# A fitted model's guesses (not first-principles results)

Formula, Symmetry, Case, Functional, Remark, (−/0) CTL above the VBM [eV]
rhombohedral AuOF, R3̄, N_O, ML-r2SCAN with HSE06 band edges, further charges may be stable, 2.75
orthorhombic Ti₃GeO₈, C222, Ga_Ti, ML-r2SCAN with HSE06 band edges, further charges may be stable, 0.87
BaSi2O5, Pnma, Al on Si's site, ML-r2SCAN with HSE06 band edges, further charges may be stable, 1.75
monoclinic BaMn₂O₃, C2/c, In_Mn, ML-HSE, further charges may be stable, 1.70
tetragonal Ba₃TiS₅, I4/mcm, Co_Ti, ML-r2SCAN+rVV10 with HSE06 band edges, further charges may be stable, 0.74
orthorhombic ScTaO₄, Pnc2, Mg_Sc, ML-DD-RSH-CAM, further charges may be stable, 1.82
orthorhombic MgSnAsP, I2₁2₁2₁, O_As, ML-r2SCAN+rVV10 with HSE06 band edges, further charges may be stable, 0.86
rhombohedral Sc₆WO₁₂, R3̄, vanadium substitutional on scandium, ML-r2SCAN with HSE06 band edges, further charges may be stable, 3.90
ZnGeAsP, Cc, P vacancy, ML-r2SCAN with HSE06 band edges, further charges may be stable, 0.63
monoclinic BaZnTi₂N₄, Pc, V_Ba, ML-r2SCAN with HSE06 band edges, further charges may be stable, 0.38
monoclinic Ca₃Al₂N₄, C2/c, N_Al, ML-r2SCAN with HSE06 band edges, further charges may be stable, 1.90
monoclinic Cu₂ZnSiTe₃S, Cm, Mg_Si, ML-r2SCAN with HSE06 band edges, further charges may be stable, 0.04
BeCu2SnTeSe3, I-42m, Cu on Sn's site, ML-r2SCAN+rVV10 with HSE06 band edges, further charges may be stable, 0.24
triclinic Mg₂Mn₃CoSb₄, P1, Ga_Mn, ML-HSE, further charges may be stable, 0.38
CaMgP2O7, P-1, Al on Mg's site, ML-r2SCAN with HSE06 band edges, further charges may be stable, 6.23
trigonal BiB₂O₄F, P3₂, Sn_Bi, ML-r2SCAN with HSE06 band edges, further charges may be stable, 2.67
NbS3, P21/c, O on S's site, ML-r2SCAN+rVV10 with HSE06 band edges, further charges may be stable, 0.89
monoclinic Li₂BiSbSe₄, P2₁/m, Cr_Li, ML-HSE, further charges may be stable, 1.36
monoclinic Cs₉Na₃LaNd₃As₈, P2₁/c, V_As, ML-DD-RSH-CAM, further charges may be stable; 4f levels left out, 2.23
BaPd2S4, P21/m, N on S's site, ML-r2SCAN with HSE06 band edges, further charges may be stable, 1.73
rhombohedral Bi₂Te₂S, R3̄m, V_Bi, ML-r2SCAN+rVV10 with HSE06 band edges, further charges may be stable, 0.12
In2Se3, I41md, Mn on In's site, ML-r2SCAN+rVV10 with HSE06 band edges, further charges may be stable, 0.86
beta-SiB₃, -, Te_Si, ML-HSE, further charges may be stable, 2.18
monoclinic Ag₂Al₂SeS₃, C2, N_S, ML-HSE, further charges may be stable, 0.61